Neural-network predictions.

Calculations on Sr8Bi4OF2 (space group #139) with ML-r2SCAN + SOC yield a valence spin splitting of 0.00 meV.